| Compound | Space group | Method | Remark | Result |
|---|---|---|---|---|
| FrHgPo | Immm | ML-r2SCAN+rVV10 | - | electron effective mass 0.107 m_e |
| junction between Ca0.5Pb0.5SnO3 and Ba0.5Ca0.5ZrO3, strained to K0.5Ag0.5Ta0.75Sb0.25O3 (001) | - | an ML model of a dielectric-dependent hybrid+SOC | this method failed a lab check | electron barrier from the first layer into the second 0.96 eV |